Estimates, from a fitted model

For each compound: ML-estimated volume per atom [Å³/atom]; ML-estimated Debye temperature [kelvins]; ML-estimated enthalpy of formation ΔH_f [eV atom⁻¹]; ML-estimated melting point [K]; ML-estimated Vickers hardness H_V [GPa]
Zn(LaS2)2 (I-42d) is 23 285 -2.04 1704 3.08
Nb5OAs2 is 15.6 368 -0.98 2058 9.2
GeHLaNi (P4/nmm) is 16.3 316 -0.72 1354 4.50
GeMnO6Ti2 (R-3) is 11.4 517 -2.63 1422 7.1
FeH6Na3 is 10.5 466 -0.25 788 2.19
FeH6O3F3 is 9.0 410 -1.50 461 1.73
As2B2Ba5O16S is 15.3 332 -2.69 1550 3.98
Lu0.14Er0.86VO4 is 13.1 418 -3.18 2019 7.0
Ca3O12STi3 is 12.4 497 -3.09 1506 5.4
LiNb6Si6 is 15.5 529 -0.61 2189 13.6
Rb2TiMo5O is 21 228 -0.27 1398 4.59
Na3LaGe3Cr3O15 is 11.7 506 -2.35 1646 8.3
Cs2HgS4Sn is 32 140 -0.92 1011 1.01
AuDyTi (P4/nmm) is 21 231 -0.57 1625 3.09
K3NaW2S8 is 27 177 -1.02 889 1.05
As2Se5Sn2 is 25 206 -0.32 807 1.02